Estimates, from a fitted model

Columns: ML-estimated E_g [electron volts]; ML-estimated enthalpy of formation [eV atom⁻¹]; ML-estimated melting point [kelvins]
La$_{3}$GaCuS$_{7}$: 2.46, -1.9, 1567
Sr$_{2}$Mg$_{0.29}$Zn$_{0.71}$TeO$_{6}$: 4.34, -2.4, 1805
CsHoSiTe$_{4}$: 1.54, -1.0, 1181
orthorhombic Mn$_{0.7}$Ge$_{0.3}$Se (Pnma): 1.64, -0.63, 1217
Ba0.2Eu0.8Zn2As2: 0.95, -0.79, 1474
Zn$_{0.9}$Fe$_{0.1}$S: 3.02, -1.0, 1615
Cd$_{0.44}$Hg$_{0.56}$Se: 0.69, -0.44, 1154
LuAlTeO$_{6}$: 4.83, -2.7, 1936
AlV$_{3}$Fe$_{2}$O$_{12}$: 2.06, -2.3, 1464
K1.9Cs0.1PtF6: 3.25, -2.4, 847
Os$_{0.9}$Ir$_{0.1}$Se$_{2}$: 0.99, -0.42, 1712
Cd$_{0.9}$Sn$_{0.1}$S: 2.42, -0.72, 1366
Ba3Cr2TeO9: 2.06, -2.6, 1981
SrNa2GeO4: 4.78, -2.4, 1674
K$_{3}$Cr$_{2}$AsS$_{11}$: 1.63, -0.76, 831
YGa$_{0.1}$Sb$_{0.9}$Pt: 0.30, -1.2, 1854